## MnIn2Cu10Ag2Ru [P-3m1]
ML-DFT (r2SCAN) results
plasma frequency: 4.50 eV

## F-43m TiPtSn(110) with a Fm-3m lithium iodide (110) overlayer
ML-r2SCAN+rVV10 results
remark: this method failed a lab check
work of separation: 1.20 J/m²

## triclinic C18H16O3 [P-1], O vacancy migration, ion charge: -2, path: the easiest
ML-HSE06 on a learned potential's paths results
migration barrier: 1.12 eV

## tetragonal Ag2O4PbSi [I-4]
ML-DFT (r2SCAN) results
remark: without LO-TO splitting
top optical phonon: 898 cm⁻¹

## a-As13Ge8Se79
ML-DFT (r2SCAN) results
remark: a learned potential made the glass
static dielectric constant: 8.9

## La(CN2)Br [P21/m]
ML-r2SCANh results
static permittivity: 13.2

## rhombohedral Mg3MoO6 [R-3], at 300 K
ML-DFT (r2SCAN) results
isotopically pure lattice thermal conductivity: 3.17 W/(m K)

## La3Ni2Sb3O14 [R-3m], (01-12) surface
ML-r2SCAN+U results
surface energy: 1.40 J/m²

## orthorhombic Hf2O6Si [Pnma]
ML-r2SCANh results
static permittivity: 14.6

## a-Si0.71Sr0.17Mg0.12O1.71
ML-r2SCAN+rVV10 results
remark: a learned potential made the glass
density: 2.81 g/cm³

## (01-12)-oriented rhombohedral BaCeLa7O48Sb8Sr7 surface [R3c]
ML-DFT (r2SCAN) results
surface energy: 0.89 J/m²

## a-Tm0.9La0.1O1.5 deposited on 4H-SiC
ML-r2SCAN with hybrid band edges results
remark: a learned potential made the glass; this method failed a lab check; 4f levels left out
electron barrier: -0.02 eV

## (01-14)-oriented trigonal Ag2HoTe4Y surface [P3m1]
ML-r2SCAN+rVV10 results
surface energy: 0.49 J/m²

## orthorhombic La2PdSr [Cmcm]
ML-DFT (r2SCAN) results
predicted band gap: 0.00 eV

## amorphous SiO2/HfO2 with an oxide layer of 75% Ga and 25% P
ML-DFT (r2SCAN) results
remark: a learned potential made the glass; this method failed a lab check; the HfO2 is largely crystalline
threshold shift: -0.002 V

## tetragonal As15Hf4Sc8TeY4 [P4mm]
ML-DFT (r2SCAN) results
bulk modulus: 95 GPa

## a-As11Ge15Sb12Se62
ML-hybrid DFT (HSE06) results
remark: a learned potential made the glass
predicted gap without tail states: 2.23 eV

## Cs4(CN)I3 [Aem2], (011) surface
ML-DFT (r2SCAN) results
surface energy: 0.13 J/m²

## Ti9PbSi2C6 [P63/mmc], (0001) surface
ML-DFT-PBEsol results
work function: 4.71 eV

## a-Y0.7La0.3O1.09N0.27 deposited on 4H-SiC
ML-r2SCAN with hybrid band edges results
remark: a learned potential made the glass; this method failed a lab check
electron barrier: -0.20 eV

## monoclinic Au2La6Rh2Sr [P2_1/c]
ML-DFT (r2SCAN) results
energy of formation: -0.60 eV per atom

## In0.625Ga0.375As0.6875P0.3125–InAlP (In fraction 0.5) heterointerface on InP(001)
ML-HSE06+SOC results
remark: this method failed a lab check
hole barrier from the first layer into the second: 0.44 eV

## a-As26Si14Te60
ML-r2SCAN+rVV10 results
remark: a learned potential made the glass
Young's modulus: 18.2 GPa

## orthorhombic CuNZr3 [Imma]
ML-DFT (r2SCAN) results
shear modulus: 74 GPa

## a-Si0.95Ta0.05OxNy (N/(N+O) = 0.87)
ML-r2SCAN+rVV10 results
remark: a learned potential made the glass
formation energy: -1.29 eV/atom

## cubic BaF6Hf [Fm-3m]
ML-DFT (r2SCAN) results
remark: without LO-TO splitting
top optical phonon: 609 cm⁻¹

## orthorhombic MgS2Zn [Pmn2_1]
ML-G0W0 with spin-orbit coupling results
predicted band gap: 4.50 eV

## trigonal CTe3 [P-3]
ML-DFT (r2SCAN) results
energy of formation: 0.26 eV per atom

## Cs13Nb2Bi6O19 [P-1]
ML-GW (G0W0 from r2SCAN) results
predicted band gap: 1.62 eV

## (101)-oriented tetragonal As2SiZn surface [I-42d]
ML-RPBE results
adsorption energy of N by RPBE: 0.78 eV

## CaMg3Cd7Se11 [Imm2], (010) surface
ML-DFT (r2SCAN) results
adsorption energy of F by r2SCAN: 0.44 eV

## hexagonal Hf [P6_3/mmc], isolated Ni impurity
ML-DFT (r2SCAN) results
heat of solution from its element: 0.69 eV